These notes report only estimates from a machine-learned model of what the named methods would give, not calculations or measurements. Some random noise has been added.

Modelling a pair made of Co at an interstitial site and Li at an interstitial site (Co_{i}–Li_{i}) in cubic diamond (C) with estimated DFT-HSE06, one finds that the binding energy (positive if they attract) (between neutral defects) is 2.6 eV.
The value we adopt for the estimated DFT-HSE06 pairing energy (neutral defects, positive = bound) of the Pt–Si complex (Pt_Ga–Si_P) in zinc-blende gallium monophosphide (F-43m) is 0.4 eV.
The pair binding energy (neutral defects, > 0 is attractive) obtained with estimated DFT-HSE06 for Si on Ge's site next to interstitial Li in rutile GeO2 (P42/mnm) is about 0.5 eV.
Going by estimated DFT-HSE06, the E_bind for neutral pair from neutral constituents (energy released on pairing) for Re on Be's site next to Re on Be's site in wurtzite BeO (P63mc) should be 2.06 eV.
In the estimated DFT-HSE06 description of interstitial Al next to interstitial Zr in zinc-blende ZnSe (F-43m), the complex binding energy for neutral pair from neutral constituents (> 0 is attractive) is 1.4 eV.
For the pair binding energy for a complex of Cl on the S sublattice and a single Al adatom at nearest-neighbour separation in 1L WS2 (remark: all defects neutral), the estimated DFT-HSE06 value is 2.5 eV.
As for Ag in an interstitial position next to As on the N site in AlN, the binding energy Eb (neutral pair from neutral constituents, positive means attraction) with estimated DFT-HSE06 comes out at 1.0 eV.
Estimated binding energy (positive if they attract) (between neutral defects) for Cd_La–Mn_i in rhombohedral LaAlO3 (R-3c) (estimated DFT-HSE06): about 5.3 eV.
As for a complex of interstitial Co and the Sb vacancy in GaSb, the binding energy (positive if they attract) (between neutral defects) with estimated DFT-HSE06 comes out at 2.4 eV.
Entry for the fluorine-strontium pair (FO–SrAl) in theta-aluminium oxide: estimated DFT-HSE06 complex binding energy for neutral pair from neutral constituents (positive if bound) = about 6.41 eV.
Turning to the V_Mo-Cr_Mo associate in molybdenite (moly disulfide) (P6_3/mmc), the estimated DFT-HSE06 E_bind (isolated defects minus complex) for neutral pair from neutral constituents amounts to 0.4 eV.
If you need the pairing energy (neutral defects, energy released on pairing) for a complex of boron in an interstitial position and tellurium replacing oxygen (B(i)–Te(O)) in cubic scandium sesquioxide (Ia-3), estimated DFT-HSE06 gives 0.3 eV.
